Machine-learning estimates, not calculations

We ran estimated HSE06 on the interstitial Y atom carrying total charge +1 in SiO2 (α-quartz) and found that its migration barrier is 0.46 eV.

We ran estimated HSE06 on a Li_i interstitial beside Be replacing a B atom in BN (F-43m) and found that its charge-conserving binding energy for Be_B(-1) + Li_i(+1) → Be_B–Li_i(0) is 1.25 eV.

When a nearest-neighbor pair of a Na atom at an interstitial site and interstitial N in α-GaN is calculated with estimated HSE06 (remark: shallow levels aren't counted), the energy of the +2/+1 transition above the valence band top is 1.18 eV.

We ran ML-estimated HSE06 on the Be_i-Ni_i pair in bixbyite In2O3 (remark: shallow levels aren't counted) and found that its ε(+2/0) referenced to the valence band edge is 2.59 eV.

When the Pd interstitial [+2] in silicon is calculated with ML-predicted r2SCAN, the migration barrier is 0.68 eV.

We ran ML-estimated HSE06 on a complex of chlorine replacing a selenium atom and substitutional lanthanum on the tungsten sublattice in 2H-WSe2 (P63/mmc) and found that its pair binding energy for a Fermi level at the conduction band's bottom is 1.33 eV.

When the O_i defect and one Ga atom in place of a host Si atom on neighbouring sites in β-Si3N4 is calculated with surrogate HSE06, the pair binding energy (Ga_Si(-1) + O_i(0) → Ga_Si–O_i(-1)) is 0.06 eV.

When Be at an Al site paired with a Mo atom occupying an Al site in α-Al2O3 is calculated with surrogate HSE06 (remark: shallow levels aren't counted), the thermodynamic charge transition level (+2/+1) from the valence band is 2.16 eV.

We ran ML-estimated HSE06 on one Na atom in an interstitial position adjacent to the Cr interstitial in rutile TiO2 (P42/mnm) and found that its complex binding energy for total charge +1 is 0.16 eV.

We ran ML-predicted r2SCAN on interstitial Cr atoms carrying total charge 0 in C (diamond-cubic) and found that its migration barrier is 2.87 eV.

When Zn atom at an interstitial site in the +2 charge state in ZrSiO4 (I41/amd) (zircon-type) is calculated with ML-r2SCAN, the migration barrier is 0.08 eV.

We ran ML-HSE06 on the nearest-neighbour pair of B on the Zn sublattice and a single Al atom replacing Zn in zinc-blende ZnSe (remark: shallow levels aren't counted) and found that its transition level above valence band (+2/0) is 2.03 eV.